Q: What does ML-r²SCAN, from the Fermi surface give for DyRh2B2C (P-3m1, trigonal)?
A: The mean plasma frequency is 4.86 eV.

Task: estimate the ML-r²SCAN result for Ga5TiAl8O2 (P2/m, monoclinic).
Answer: bulk elastic modulus 89 GPa

Q: What does ML-r²SCAN give for Pt3AuSb8(41-50) (R-3, rhombohedral)?
A: The WF is 4.68 eV.

Task: estimate the ML-HSE06 with spin–orbit coupling result for the junction between Ge and In0.125Ga0.875As0.8125P0.1875, pseudomorphic on GaAs(001) (remark: this method failed a lab check).
Answer: Ev(Ge) - Ev(In0.125Ga0.875As0.8125P0.1875) 0.60 eV

Q: What does ML-HSE give for C incorporated on the B sublattice in Mg8B5N10I (Imma, orthorhombic) (remark: further charges may be stable)?
A: The acceptor ionization energy (0/−) is 3.45 eV.

Task: estimate the ML-r²SCAN result for MgPd4 (Cmcm).
Answer: bulk resistivity at room temperature 13.6 μΩ·cm

Q: What does ML-r²SCAN+rVV10 give for amorphous As18Sb4Se78 (remark: a learned potential made the glass)?
A: The density (d) is 4.41 g/cm³.

Task: estimate the ML-r²SCAN+rVV10 result for amorphous hafnium silicon aluminum oxynitride (Si/(Hf+Si+Al) = 0.32, Al/(Hf+Si+Al) = 0.19, N/(N+O) = 0.06) (remark: a learned potential made the glass).
Answer: elastic modulus 122 GPa